formula & theory & remark & Young's modulus [GPa] \\
\hline
a-Al10Sc36Se9Te45 & ML-r2SCAN+rVV10 & a learned potential made the glass & 43 \\
a-Sb74Te11Y15 & ML-r2SCAN+rVV10 & a learned potential made the glass & 35 \\
a-Ge15Se41Te44 & ML-r2SCAN+rVV10 & a learned potential made the glass & 16 \\
amorphous Ge40Ni31W24In5 oxide & ML-r2SCAN+rVV10 & a learned potential made the glass & 53 \\
a-Ge0.73Si0.23La0.04O1.98 & ML-r2SCAN+rVV10 & a learned potential made the glass & 50 \\
a-Ta0.66Y0.34O2.16 & ML-r2SCAN+rVV10 & a learned potential made the glass & 99 \\
a-La0.62Ti0.21Y0.17O1.605 & ML-r2SCAN+rVV10 & a learned potential made the glass & 89 \\
a-Zn0.62In0.38O1.19 & ML-r2SCAN+rVV10 & a learned potential made the glass & 98 \\
amorphous Ti44Al31Hf22Ni3 oxide & ML-r2SCAN+rVV10 & a learned potential made the glass & 140 \\
a-HfNbOxNy (Hf:Nb = 67:33, O:N = 78:22) & ML-r2SCAN+rVV10 & a learned potential made the glass & 145 \\
amorphous Ge38Ga9Si10Te43 & ML-r2SCAN+rVV10 & a learned potential made the glass & 36 \\
amorphous Fe62P26Si9B3 & ML-r2SCAN & a learned potential made the glass; the modulus is about 15% above a fully relaxed glass's & 158 \\
a-B28C58Cu14 & ML-r2SCAN & a learned potential made the glass; the modulus is about 15% above a fully relaxed glass's & 174 \\
a-Ga23Ge19S42Si16 & ML-r2SCAN+rVV10 & a learned potential made the glass & 55 \\
a-Zn0.83Ga0.17O1.085 & ML-r2SCAN+rVV10 & a learned potential made the glass & 89 \\
a-Bi28S42Te30 & ML-r2SCAN+rVV10 & a learned potential made the glass & 22 \\